Output of a DFT surrogate for real and hypothetical materials (not calculations):

We ran ML-r2SCAN+rVV10 on P6/mmm AlB2(10-11) on Cmcm CrB(010) and found that its CPD is 0.3 eV.
We ran ML-r2SCAN+rVV10 on the Dy(0001)/PdGa(100) interface and found that its CPD is -1.1 eV.
When Pm-3m MgAg(110) on I4/mmm NbGa3(001), fit 3 is calculated with ML-r2SCAN+rVV10, the CPD is -0.3 eV.
We ran ML-r2SCAN+rVV10 on the Co2Si(100)/Y2BiO2(103) interface and found that its CPD is 0.4 eV.
When the ScTe(10-10)/Y2C(0001) interface is calculated with ML-r2SCAN+rVV10, the CPD is -0.3 eV.
When the Ti(0001)/ZrB2(0001) interface, fit 3 is calculated with ML-r2SCAN+rVV10, the CPD is -1.3 eV.
We ran ML-r2SCAN+rVV10 on the NiTe2(0001)/Nb(110) interface and found that its CPD is 0.0 eV.
We ran ML-r2SCAN+rVV10 on the Ti2InN(0001)/Fe3C(110) interface and found that its CPD is 0.3 eV.